Machine-learning estimates, not calculations

With ML-estimated r2SCAN+rVV10, we obtain for TiSi2(021) (Cmcm) with a CoGa(111) (Pm-3m) overlayer a work of separation of 4.14 J/m².
With ML-estimated r2SCAN+rVV10, we obtain for CaAg(010) (Cmcm) with a TiSi2(111) (Fddd) overlayer a work of separation of 1.78 J/m².
Calculations on BaMg2As2(0001) (P-3m1) with a Nb3Sn(111) (Pm-3n) overlayer with ML-estimated r2SCAN+rVV10 (remark: this method failed a lab check: work of separation) yield a work of separation of 2.14 J/m².
With ML-estimated r2SCAN+rVV10, we obtain for ZnPtF6(01-12) (R-3) with a ScAl3N4(010) (Cm) [wurtzite (11-20)] overlayer a work of separation of 1.76 J/m².
With ML-estimated r2SCAN+rVV10, we obtain for P4/mmm TiAl(101) on R-3m KPrS2(0001) (remark: this method failed a lab check: work of separation) a work of separation of 0.35 J/m².
Calculations on a Tl(0001) coating on tugarinovite-structured WO2(111) with ML-estimated r2SCAN+rVV10 (remark: this method has passed no lab check, and failed one on pairs that react) yield a work of separation of 0.75 J/m².
Calculations on Cu3Au(110) (Pm-3m) with a Mo2GaC(0001) (P63/mmc) overlayer with ML-estimated r2SCAN+rVV10 yield a work of separation of 4.02 J/m².
With ML-estimated r2SCAN+rVV10, we obtain for NiGe(101) (Pnma) with a Ca(110) (Fm-3m) overlayer a work of separation of 2.43 J/m².
Calculations on HfSiO4(100) (I41/amd) with a Ca(111) (Fm-3m) overlayer with ML-estimated r2SCAN+rVV10 (remark: this method failed a lab check: work of separation) yield a work of separation of 1.41 J/m².
Calculations on NbSb2(001) (C2/m) with a Cu2GeTe3(010) (Imm2) overlayer with ML-estimated r2SCAN+rVV10 yield a work of separation of 1.54 J/m².
Calculations on Ir(100) (Fm-3m) with a ZrW2(100) (Fd-3m) overlayer with ML-estimated r2SCAN+rVV10 yield a work of separation of 6.67 J/m².
Calculations on KCuO2(110) (Cmcm) with a HfIr3(111) (Pm-3m) overlayer with ML-estimated r2SCAN+rVV10 (remark: this method failed a lab check: work of separation) yield a work of separation of 1.72 J/m².
Calculations on P6/mmm YbSi2(10-11) on R-3m Bi2Se3(0001) with ML-estimated r2SCAN+rVV10 (remark: this method failed a lab check: work of separation) yield a work of separation of 0.54 J/m².
With ML-estimated r2SCAN+rVV10, we obtain for BaTiF6(01-12) (R-3m) with a CdS(110) (F-43m) overlayer a work of separation of 0.37 J/m².
With ML-estimated r2SCAN+rVV10, we obtain for Fm-3m Ir(111) on I4/mmm Mn3Ga(001) a work of separation of 5.23 J/m².
Calculations on Fm-3m PtIn2(111) on Cmcm YGe3(001) with ML-estimated r2SCAN+rVV10 yield a work of separation of 1.45 J/m².
With ML-estimated r2SCAN+rVV10, we obtain for HfMo2(110) (Fd-3m) with a Pt(110) (Fm-3m) overlayer a work of separation of 5.76 J/m².
Calculations on Pm-3m Sr3SnO(110) on P4/nmm BaHCl(001) with ML-estimated r2SCAN+rVV10 (remark: this method failed a lab check: work of separation) yield a work of separation of 0.28 J/m².
With ML-estimated r2SCAN+rVV10, we obtain for KErTe2(10-11) (R-3m) with a Sn(110) (I41/amd) overlayer (remark: this method failed a lab check: work of separation) a work of separation of 0.44 J/m².
With ML-estimated r2SCAN+rVV10, we obtain for TiW(110) (Fd-3m) [bcc (110)] with a SiTe2(01-11) (P-3m1) overlayer a work of separation of 3 J/m².
Calculations on AlGaN2(100) (Pmc21) [wurtzite (11-20)] with a CuAu3(110) (Pm-3m) overlayer with ML-estimated r2SCAN+rVV10 (remark: this method failed a lab check: work of separation) yield a work of separation of 1.94 J/m².
Calculations on Zr5Te6(10-10) (P-3m1) with an YGa2(11-20) (P6/mmm) overlayer with ML-estimated r2SCAN+rVV10 yield a work of separation of 1.6 J/m².
With ML-estimated r2SCAN+rVV10, we obtain for InP(110) (F-43m) with a ScAlN2(110) (Pmc21) [wurtzite (10-10)] overlayer a work of separation of 1.09 J/m².
With ML-estimated r2SCAN+rVV10, we obtain for AlP(110) (F-43m) with a Bi2GeTe4(0001) (R-3m) overlayer a work of separation of 0.31 J/m².